compound  symmetry  system  theory  remark  result
Ti3Ag on amorphous Al2O3  -  -  ML-r2SCAN meta-GGA  a learned potential made the glass  unrelaxed work of adhesion 2.42 J/m²
tetragonal InGaP2(100) [zincblende (110)]/perovskite GdGaO3(100) interface  -  -  ML-r2SCAN+rVV10  this method failed a lab check  work of separation 1.24 J/m²
PtV on amorphous Al2O3 with 4.5 O/nm² between them  -  -  ML-r2SCAN meta-GGA  a learned potential made the glass; this method failed a lab check  Φm,eff 5.02 eV
AuW on amorphous Al2O3  -  -  ML-r2SCAN meta-GGA  a learned potential made the glass; this method failed a lab check  Φm,eff 4.56 eV
triclinic KCuPd2F8  P-1, No. 2  -  ML-r2SCAN meta-GGA  -  bulk modulus K 40.6 GPa
Co2Si-structured Ni2Si(100) covered by Cu(111)  -  -  ML-r2SCAN+rVV10  this method failed a lab check  work of separation 3.25 J/m²
cubic YRh3B  Pm-3m, No. 221  neutral missing boron atom, μ_B at the B-rich limit  ML-r2SCAN meta-GGA  -  energy of formation 1.64 eV
cubic AsPd7  Fm-3m, No. 225  -  ML-r2SCAN meta-GGA  -  free-carrier plasma frequency 3.95 eV
rhombohedral rubidium dichloroiodide (RbICl2)  R-3m, No. 166  -  ML-r2SCAN+rVV10  -  valence-band hole effective mass 2.35 m_e
AlSb/In0.1875Al0.8125Sb on In0.875Ga0.125As(001)  -  -  ML-HSE06+SOC  this method failed a lab check  valence band offset of AlSb with respect to In0.1875Al0.8125Sb -0.14 eV
(22-1) monoclinic GaAl2As3 surface  Cc, No. 9  -  ML-r2SCAN+rVV10  -  ionization potential 5.49 eV
glassy GaSbTeS (atomic ratio Ga:Sb:Te:S = 50:16:19:15)  -  -  an ML model of a learned potential  -  mass density ρm 4.92 g/cm^3
Fe3Pt on GaN(0001)  -  -  ML-r2SCAN with HSE06 band edges  this method failed a lab check  electron barrier height 1.29 eV
glassy SiAsTeSe (atomic ratio Si:As:Te:Se = 23:8:34:35)  -  -  ML-HSE06 hybrid DFT  a learned potential made the glass  predicted bandgap without tail states 2.04 eV
tetragonal ordered Mg0.25Hg0.25Cd0.5S  I-42m, No. 121  cadmium on the mercury site  ML-DD-RSH-CAM  further charges may be stable  ε(-/0) − Ev 3.07 eV
monoclinic Sr2RhAu3Pd4  Pm, No. 6  -  ML-r2SCAN meta-GGA  -  free-carrier plasma frequency 2.80 eV